Output of a DFT surrogate for real and hypothetical materials (not calculations)

According to ML-r2SCAN+rVV10, monoclinic PtRhTe₄(112̄) in C2/m, #12 has a work function of 4.95 eV. According to ML-r2SCAN on a learned potential's paths, Y vacancy diffusion in orthorhombic yttrium orthoaluminate in Pnma, #62 (ion charge: 3, path: the easiest) has a migration barrier of 4.15 eV. At the ML-r2SCAN level, a-Al₂O₃ with a Cu₃Ga metal gate, with 4.5 O/nm² at the interface (remark: a learned potential made the glass; this method failed a lab check) shows an effective work function of 5.26 eV. At the ML-r2SCAN+rVV10 level, monoclinic Cs₃TlO₃ in P2₁/c, #14 shows an estimated band gap of 2.11 eV. According to ML-r2SCAN+rVV10 with HSE06 band edges, a Hᵢ center in triclinic GaSe₂ in P1, #1 (at the defect's most favorable μ limit) (remark: further charges may be stable) has a formation energy with Fermi level in mid gap of 1.14 eV. At the ML-r2SCAN level, monoclinic PtGeBi in P2/m, #10 shows a shear modulus of 28.8 GPa. According to ML-r2SCAN+U, trigonal ordered La₂AlMo₀.₇₅W₀.₂₅O₆ in P3, #143 has a bulk modulus of 174 GPa. At the ML-HSE06+SOC level, a GaSb/Hg₀.₃₁₂₅Cd₀.₆₈₇₅S₀.₃₁₂₅Se₀.₆₈₇₅ heterostructure, (001) orientation, at the in-plane lattice constant of GaSb (remark: this method failed a lab check) shows a hole barrier from the first layer into the second of 1.20 eV. According to ML-LDA, Lu4GeAs3 in Pm-3m has an estimated band gap of 0.00 eV. At the ML-HSE06+SOC level, an Al₀.₂₅In₀.₇₅As/AlSb₀.₁₂₅As₀.₈₇₅ heterostructure, (001) orientation, at the in-plane lattice constant of InAs₀.₅P₀.₅ (remark: this method failed a lab check) shows an electron barrier from the first layer into the second of 0.49 eV. According to an ML model of a dielectric-dependent hybrid+SOC, a CaTiO₃/KNb₀.₂₅Ta₀.₇₅O₃ heterostructure, (001) orientation, at the in-plane lattice constant of LSAT (remark: this method failed a lab check) has a hole barrier from the first layer into the second of 0.21 eV. At the ML-DD-RSH-CAM level, a Teᵢ center in orthorhombic Fr₉CsTe₃S₂ in C222, #21 (remark: further charges may be stable) shows a transition level above valence band (+1/0) of 0.94 eV.